Estimated by a model fitted to DFT

Si-ended Mo$_{3}$Si (110)–CuZn (110) interface
functional: estimated r2SCAN+rVV10
remark: this method has passed no lab check, and failed one on pairs that react
work of separation W$_{sep}$: 2.7 J m⁻²

Ce(001) on TiSi-ended Ti5Si3(10−11) (Mn5Si3 structure)
functional: estimated r2SCAN+rVV10
remark: this method has passed no lab check, and failed one on pairs that react
work of separation W$_{sep}$: 2.91 J m⁻²

InGaN$_{2}$ (100) (Pmc2$_{1}$) [wurtzite (11-20)] covered by Pt (110) (Fm$\bar{3}$m)
functional: estimated r2SCAN+rVV10
remark: this method failed a lab check: work of separation
work of separation W$_{sep}$: 2.8 J m⁻²

P63/mmc V2AlC(0001) on P4/nmm PrOCl(001)
functional: estimated r2SCAN+rVV10
remark: this method failed a lab check: work of separation
work of separation W$_{sep}$: 0.95 J m⁻²

Ca$_{2}$SnO$_{4}$ (010) (Pbam) covered by TiTe$_{2}$ (0001) (P$\bar{3}$m1)
functional: estimated r2SCAN+rVV10
remark: this method failed a lab check: work of separation
work of separation W$_{sep}$: 0.46 J m⁻²

P42/mnm MgF2(101) on Pnnm InS(010)
functional: estimated r2SCAN+rVV10
work of separation W$_{sep}$: 0.66 J m⁻²

P63/mmc Ti2AlC(0001) on P63/mmc Tm(10-11)
functional: estimated r2SCAN+rVV10
work of separation W$_{sep}$: 3.05 J m⁻²

Pnma CaZrO3(100) on R-3m SrCN2(01-12)
functional: estimated r2SCAN+rVV10
work of separation W$_{sep}$: 1.32 J m⁻²

ThP (100) (Fm$\bar{3}$m) covered by AuSn (10$\bar{1}$0) (P6$_{3}$/mmc)
functional: estimated r2SCAN+rVV10
work of separation W$_{sep}$: 1.34 J m⁻²

TaS$_{2}$ (0001) (P6$_{3}$/mmc) covered by MoN (10$\bar{1}$0) (P6$_{3}$mc)
functional: estimated r2SCAN+rVV10
work of separation W$_{sep}$: 1.33 J m⁻²

Fm-3m PbSe(110) on I-43d Sc4C3(110)
functional: estimated r2SCAN+rVV10
work of separation W$_{sep}$: 2.17 J m⁻²

AuSn$_{4}$ (001) (Ccce) covered by Ta$_{3}$B$_{2}$ (100) (P4/mbm)
functional: estimated r2SCAN+rVV10
work of separation W$_{sep}$: 3.03 J m⁻²